# A fitted model's guesses for materials that may not exist (not simulated directly)

[ML-r2SCAN] Y4CoSe3 [Cmmm]: stiffness matrix element C11 = 129 GPa
[ML-r2SCAN] BiThPaO6 [Pbcn]: stiffness matrix element C11 = 215 GPa
[ML-r2SCAN] Sr3Mn4Te4Mo [P1]: stiffness matrix element C11 = 76 GPa
[ML-r2SCAN+rVV10] Sr3Ir2Sb3 [Cmcm]: stiffness matrix element C11 = 104 GPa
[ML-r2SCAN] SrVSbO6 [P-31c]: stiffness matrix element C11 = 233 GPa
[ML-r2SCAN] Ba3HfF10 [I4/mmm]: stiffness matrix element C11 = 106 GPa
[ML-r2SCAN] CeWC2 [Pnma]: stiffness matrix element C11 = 388 GPa
[ML-r2SCAN+rVV10] Ba3TeO2 [P-3m1]: stiffness matrix element C11 = 83 GPa
[ML-r2SCAN+U] Mn5AlSn3P6O28 [P21/m]: stiffness matrix element C11 = 161 GPa
[ML-r2SCAN] Ni4Pd [P4/ncc]: stiffness matrix element C11 = 332 GPa
[ML-r2SCAN+rVV10] Ge4SbTe3 [I4/mmm]: stiffness matrix element C11 = 118 GPa
[ML-r2SCAN] HfTiMnS [P4mm]: stiffness matrix element C11 = 238 GPa
[ML-r2SCAN] Cu8Co [I4/mmm]: stiffness matrix element C11 = 284 GPa
[ML-r2SCAN+rVV10] RhTiSe3 [P21/m]: stiffness matrix element C11 = 99 GPa
[ML-r2SCAN] NpAlCr3CuRh3S7 [Pmn21]: stiffness matrix element C11 = 167 GPa
[ML-r2SCAN] eta-Nb3Ni2Si: stiffness matrix element C11 = 284 GPa
[ML-r2SCAN] Sc6CGa2 [Fm-3m]: stiffness matrix element C11 = 144 GPa
[ML-r2SCAN] Sr3Ti2O7 [C2]: stiffness matrix element C11 = 257 GPa
[ML-r2SCAN] Mg2Ga8Al [P4/mmm]: stiffness matrix element C11 = 80 GPa
[ML-r2SCAN] LaGaV2O8 [P-3m1]: stiffness matrix element C11 = 172 GPa
[ML-r2SCAN] Ba2Pt2In [C2/c]: stiffness matrix element C11 = 89 GPa
[ML-r2SCAN] Hf5CdSb3 [C222]: stiffness matrix element C11 = 209 GPa
[ML-r2SCAN+U] Zr2CuAgAs2O12 [Cm]: stiffness matrix element C11 = 186 GPa
[ML-r2SCAN] MgCd3Po4O12 [Pnma]: stiffness matrix element C11 = 142 GPa
[ML-r2SCAN+rVV10] Ra12Bi15As2Br4 [P2/m]: stiffness matrix element C11 = 43 GPa
[ML-r2SCAN] SrY7Zn5 [Imm2]: stiffness matrix element C11 = 89 GPa
[ML-r2SCAN] YMn6Ga5Ni3Ir [P3121]: stiffness matrix element C11 = 198 GPa
[ML-r2SCAN] Ti4Sc [Immm]: stiffness matrix element C11 = 153 GPa
[ML-r2SCAN] Y2Co3IrSi4 [P-4m2]: stiffness matrix element C11 = 304 GPa
[ML-r2SCAN] Ti2HfCu [P4/mmm]: stiffness matrix element C11 = 196 GPa
[ML-r2SCAN] MgHg7Zn8S16 [P1]: stiffness matrix element C11 = 98 GPa
[ML-r2SCAN+rVV10] CaMnTeSe [R3m]: stiffness matrix element C11 = 67 GPa